# Surrogate-model predictions for known or invented materials (not first-principles results)

Tl in the Al matrix (T = 900 K) was studied in ML-r2SCAN meta-GGA, where its intergranular segregation free energy equals -0.7 eV.

Within ML-r2SCAN meta-GGA, Ca in the Cu matrix (T = 850 K) is found to have an intergranular segregation free energy of -1.3 eV.

Within ML-r2SCAN meta-GGA, Sr in the Co matrix (T = 500 K) is found to have an intergranular segregation free energy of -2.0 eV.

Within ML-r2SCAN meta-GGA, C in the Al matrix (T = 700 K) is found to have an intergranular segregation free energy of -0.5 eV.

Br in the Ni matrix (T = 550 K) was studied in ML-r2SCAN meta-GGA, where its intergranular segregation free energy equals -1.3 eV.

Within ML-r2SCAN meta-GGA, Tc in the Cu matrix (T = 800 K) is found to have an intergranular segregation free energy of -0.3 eV.

N in the Cu matrix (T = 600 K) was studied in ML-r2SCAN meta-GGA, where its intergranular segregation free energy equals -0.6 eV.

Within ML-r2SCAN meta-GGA, Mg in Pt at 900 K is found to have an intergranular segregation free energy of 0.1 eV.

Bi in the Ni matrix (T = 700 K) was studied in ML-r2SCAN meta-GGA, where its intergranular segregation free energy equals -1.1 eV.

Li in the Rh matrix (T = 650 K) was studied in ML-r2SCAN meta-GGA, where its intergranular segregation free energy equals -0.3 eV.

Tl in the Cu matrix (T = 500 K) was studied in ML-r2SCAN meta-GGA, where its intergranular segregation free energy equals -0.8 eV.

Within ML-r2SCAN meta-GGA, K in the Ru matrix (T = 650 K) is found to have an intergranular segregation free energy of -1.7 eV.

Within ML-r2SCAN meta-GGA, F in the Ag matrix (T = 650 K) is found to have an intergranular segregation free energy of -0.6 eV.

W in the Pd matrix (T = 450 K) was studied in ML-r2SCAN meta-GGA, where its intergranular segregation free energy equals -0.2 eV.

Ba in Ru at 400 K was studied in ML-r2SCAN meta-GGA, where its intergranular segregation free energy equals -1.9 eV.

Within ML-r2SCAN meta-GGA, Sc in the W matrix (T = 900 K) is found to have an intergranular segregation free energy of -0.7 eV.

K in the Ta matrix (T = 400 K) was studied in ML-r2SCAN meta-GGA, where its intergranular segregation free energy equals -1.8 eV.

Within ML-r2SCAN meta-GGA, Ta in the Al matrix (T = 600 K) is found to have an intergranular segregation free energy of -0.3 eV.

Within ML-r2SCAN meta-GGA, Be in the Cu matrix (T = 850 K) is found to have an intergranular segregation free energy of -0.4 eV.

I in Cu at 850 K was studied in ML-r2SCAN meta-GGA, where its intergranular segregation free energy equals -1.3 eV.

Li in the Ir matrix (T = 800 K) was studied in ML-r2SCAN meta-GGA, where its intergranular segregation free energy equals -0.4 eV.

As in the Ni matrix (T = 800 K) was studied in ML-r2SCAN meta-GGA, where its intergranular segregation free energy equals -0.6 eV.

Within ML-r2SCAN meta-GGA, Au in the Cu matrix (T = 500 K) is found to have an intergranular segregation free energy of -0.3 eV.